Machine-learning estimates, not calculations

ML-r2SCAN+rVV10 run on Pm-3m Fe4N(100) on Fm-3m CsH(110) (remark: this method failed a lab check: work of separation) finished: interfacial work of separation = 0.64 J/m2
ML-r2SCAN+rVV10 run on P21/c As2Se3(010) on Fm-3m GeTe(110) finished: interfacial work of separation = 0.38 J/m2
ML-r2SCAN+rVV10 run on P63/mmc MoTe2(0001) on P-3m1 Sm2O2S(01-11) finished: interfacial work of separation = 0.28 J/m2
ML-r2SCAN+rVV10 run on Fm3̄m PaAs(100)/P6₃/mmc NbSe₂(0001) stack finished: interfacial work of separation = 1.65 J/m2
ML-r2SCAN+rVV10 run on Fd-3m ScNi2(111) on R-3m GaGeTe(0001) (remark: this method failed a lab check: work of separation) finished: interfacial work of separation = 1.19 J/m2
ML-r2SCAN+rVV10 run on Fm3̄m Pb(111)/Pm3̄m LaB₆(111) stack finished: interfacial work of separation = 0.93 J/m2
ML-r2SCAN+rVV10 run on Fd3̄m ZrMo₂(110)/P2₁/m Bi₂In₄S₉(001) stack (remark: this method failed a lab check: work of separation) finished: interfacial work of separation = 3.43 J/m2
ML-r2SCAN+rVV10 run on Pm3̄m BaSnO₃(110)/I4̄2d CuInSe₂(103) stack finished: interfacial work of separation = 1 J/m2
ML-r2SCAN+rVV10 run on Pm-3m NdZn(100) on Fd-3m Ge(100) (remark: this method failed a lab check: work of separation) finished: interfacial work of separation = 2.58 J/m2
ML-r2SCAN+rVV10 run on Pm3̄m NiAl(111)/P2₁/c GeS₂(001) stack (remark: this method failed a lab check: work of separation) finished: interfacial work of separation = 1.36 J/m2
ML-r2SCAN+rVV10 run on P63/mmc Ti2GaN(0001) on R-3 CrI3(0001) (remark: this method failed a lab check: work of separation) finished: interfacial work of separation = 1.79 J/m2
ML-r2SCAN+rVV10 run on interface between La(111) and TiC(110) (rock salt type) (remark: this method has passed no lab check, and failed one on pairs that react) finished: interfacial work of separation = 3.66 J/m2
ML-r2SCAN+rVV10 run on R3̄m Bi(011̄2)/R3̄m KLaTe₂(101̄4) stack (remark: this method failed a lab check: work of separation) finished: interfacial work of separation = 0.47 J/m2
ML-r2SCAN+rVV10 run on C2/m Pt₃Si(111̄)/Pm3̄m ThTe(111) stack finished: interfacial work of separation = 4.58 J/m2
ML-r2SCAN+rVV10 run on Fm3̄m ScS(100)/P4/mmm FeNi(101) stack finished: interfacial work of separation = 1.87 J/m2
ML-r2SCAN+rVV10 run on interface between V(110) and ReB₂(101̄0) (rhenium diboride type) (remark: this method has passed no lab check, and failed one on pairs that react) finished: interfacial work of separation = 6.39 J/m2